compound, space group, method, distance to the next conduction band [eV]
monoclinic K₉Tl₇RuBr₃₂Cl₂, P2₁/c, ML-r2SCAN+rVV10, 0.09
monoclinic Tl₂Sn₂US₆, C2/m, ML-r2SCAN+rVV10, 0.13
Rb3H6TeO6Cl3, I-4m2, ML-r2SCAN meta-GGA, 0.83
monoclinic Cs₉La₃Tb₂Bi₄S₁₈, C2/c, ML-r2SCAN+rVV10, 0.07
cubic RbLi₃Pa₄O₁₂, Im3̄, ML-r2SCAN meta-GGA, 0.05
triclinic K₄B₂As₂S₁₉N₄, P1̄, ML-r2SCAN+rVV10, 0.03
rhombohedral SnSb₂Te₆, R3, ML-r2SCAN+rVV10, 0.44
monoclinic C₂H₁₂ClNLi₂O₈P₂, P2₁/m, ML-r2SCAN+rVV10, 0.67
orthorhombic MgLuBO₄, Cmcm, ML-r2SCAN meta-GGA, 1.07
monoclinic BeMoO₄ (beryllium molybdate), P2₁/c, ML-r2SCAN meta-GGA, 0.02
monoclinic Cs₂Li₃I₅, C2/m, ML-r2SCAN+rVV10, 0.43
rhombohedral Y₃O₃P, R3̄, ML-r2SCAN meta-GGA, 0.17
monoclinic Sr₂Ag₂UO₆, C2/m, ML-r2SCAN+rVV10, 0.41
triclinic Cs₄HgAs₂O₈, P1̄, ML-r2SCAN+rVV10, 1.59
AcOI, P4/nmm, ML-r2SCAN+rVV10, 0.28
Rb2P2O5F2, C2/c, ML-r2SCAN meta-GGA, 1.54
C4H5MgO2, C2/c, ML-r2SCAN+rVV10, 0.04
SbTe2AsPb2Se2I2, C2, ML-r2SCAN+rVV10, 0.45
triclinic C₁₂H₁₁Cl₂HgNO₃, P1̄, ML-r2SCAN+rVV10, 0.14
monoclinic Ac₂OSe₂, C2/m, ML-r2SCAN meta-GGA, 0.74
LiAsP2O8, P-3, ML-r2SCAN meta-GGA, 3.15
triclinic Al₂Cd₃In₄Te₉Se₃, P1̄, ML-r2SCAN+rVV10, 0.40
tetragonal TlAcF₄, I4₁md, ML-r2SCAN meta-GGA, 0.85
monoclinic BaSrZn₂Te₂O₁₀, C2/c, ML-r2SCAN meta-GGA, 1.26
triclinic S₈H₁₅N₅O₈, P1̄, ML-r2SCAN+rVV10, 0.04
triclinic Ba₄SrCaMoWN₈, P1̄, ML-r2SCAN meta-GGA, 0.16
C12H7F4Cl2NO, P-1, ML-r2SCAN+rVV10, 0.10
monoclinic Nb₂O₉, C2/c, ML-r2SCAN+rVV10, 0.05
NaB3Se5, P41212, ML-r2SCAN meta-GGA, 0.02
monoclinic BaYSb₂Se₆, C2, ML-r2SCAN+rVV10, 0.53
trigonal Ba₄LaTiAs₃O₁₅, P3m1, ML-r2SCAN meta-GGA, 0.04
monoclinic MgCoO(AsO₄), C2/c, ML-r2SCAN meta-GGA, 0.19